Surrogate-model predictions

| crystal | theory | remark | work of separation [J/m²] |
|---|---|---|---|
| NiSb2(010) [Pnnm]/MoO3(100) [Pnma] interface | ML-r2SCAN+rVV10 | this method failed a lab check: work of separation | 0.3 |
| VB(010) [Cmcm]/MgAg(100) [Pm-3m] interface | ML-r2SCAN+rVV10 | - | 2.8 |
| MnPt(110) [P4/mmm]/Bi2Se3(0001) [R-3m] interface | ML-r2SCAN+rVV10 | this method failed a lab check: work of separation | 1.1 |
| CaTi2O4(001) [Cmcm]/V2C(010) [Pbcn] interface | ML-r2SCAN+rVV10 | - | 3.5 |
| FeNi(001) [P4/mmm]/Tc(10-10) [P63/mmc] interface | ML-r2SCAN+rVV10 | - | 4.9 |
| CoAl(111) [Pm-3m]/Zr5Te6(10-10) [P-3m1] interface | ML-r2SCAN+rVV10 | - | 3.3 |
| P63mc ZnO(10-10) on I4/mmm Ca4Sb2O(001) | ML-r2SCAN+rVV10 | - | 1.2 |
| Si(100) [Fd-3m]/La2TiO5(100) [Pnma] interface | ML-r2SCAN+rVV10 | - | 2.2 |